# Estimates from a network trained on simulations for materials that may not exist

ML-r²SCAN gives the In_Ir + Ir_In antisite pair in pyrochlore In2Ir2O7 (charge: 0) a swap energy ΔE_swap for two nearby atoms of 2.6 eV.
ML-r²SCAN+rVV10 predicts that Ni and V on each other's sites in VNi2Te2 (space group Pnma) (charge: 0) has a swap energy ΔE_swap for two nearby atoms of 1.7 eV.
ML-r²SCAN gives Ti and Hg on each other's sites in Ti2Hg2N (space group R-3m) (charge: 0) a swap energy ΔE_swap for two nearby atoms of 3.5 eV.
ML-r²SCAN gives the Sr_Pt + Pt_Sr antisite pair in Pt2SrZn2 (space group I4/mmm) (charge: 0) a swap energy ΔE_swap for two nearby atoms of 4.6 eV.
ML-r²SCAN predicts that Rh and Zn on each other's sites in Rh8Zn5C4 (space group Cmmm) (charge: 0) has a swap energy ΔE_swap for two nearby atoms of 1.6 eV.
ML-r²SCAN predicts that the O_Te + Te_O antisite pair in rutile tellurium dioxide (charge: 0) has a swap energy ΔE_swap for two nearby atoms of 5.0 eV.
ML-r²SCAN gives the Zn_Ru + Ru_Zn antisite pair in CuRuZn3 (space group P4/m) (charge: 0) a swap energy ΔE_swap for two nearby atoms of 0.9 eV.
ML-r²SCAN gives the Zn_Ni + Ni_Zn antisite pair in Ca2Cu3Ni3Pd4Zn4 (space group P-3m1) (charge: 0) a swap energy ΔE_swap for two nearby atoms of 0.1 eV.